Sr2Ca(AlO3)2 (I4/mmm) by ML-r2SCAN + spin-orbit coupling -> valence spin splitting coefficient α 0.000 eV Å